Estimates, from a fitted model

ML-estimated effective electron mass [m₀]
Cd0.36Sn0.64Se | 0.242
Cd2Ga10Hg3Se20 | 0.138
Au1 Se4 V1 | 0.87
Cd0.5Sn0.5Se | 0.338
Mg2SiSe4 (Pnma) | 0.417
Fe1 O4 Y1 Zn1 (R-3m) | 4.88
Ca1.45In1.1Si0.0225Sn0.4275Te4 | 0.292
Al1 Ga1 Sb2 | 0.102
Ag1 Br5 Se1 | 1.28
Br6 Li12 N5 Y3 | 0.50
C1 Li13 Mg1 O9 | 0.88
RbNaCd2In4S9 | 0.248
Fe1 I3 K1 | 7.5
Ge0.4Si0.6O2 | 0.54
Al2 As5 Dy1 In2 | 0.113
As5 Fe2 Mg3 Na5 | 2.67